Approximate values: calculated results with some random noise added.

The table lists the approximate DFT (r2SCAN) migration barrier along [0 0 1] for Cl_i diffusion in rutile SnO2 (P42/mnm, no. 136, q = +1) as 0.2 eV.
With approximate hybrid DFT (HSE06), the Eb (energy cost of separating the pair) for neutral pair from neutral constituents for a nearest-neighbor Al_Zn–Si_Zn pair in B4 ZnO is about -1.18 eV.
Property: Eb (energy cost of separating the pair) for neutral pair from neutral constituents; system: a nearest-neighbor Ge_Y–Si_Y pair in cubic Y2O3; approximate hybrid DFT (HSE06) value: 3.16 eV.
For reference, the approximate DFT (r2SCAN) segregation energy per defect for the Ru (11-22) GB with O_i (site 1) + V_Ru (loose site) + V_Ru (tight site) is -1.6 eV.
Note on a film of magnesium fluoride (110) on RbTmO2 (0001) (remark: 4f levels left out): valence band lineup (MgF2 measured from RbTmO2) with approximate r2SCAN+rVV10 with HSE06 band edges is about -8.0 eV.
The short answer is that the approximate r2SCAN+rVV10 with HSE06 band edges valence band lineup (ZnO measured from HfO2) for P63mc ZnO(10-10) on Pbca HfO2(001) is about 1.17 eV.
This section concerns substitutional C on the As or P site at the In0.5Al0.5As/InP(001) heterointerface (1.43 x 10^14 cm^-2), whose energy with respect to the main interfacial site when substituting for phosphorus in the fourth atomic layer of InP in approximate DFT (r2SCAN) is 0.22 eV.
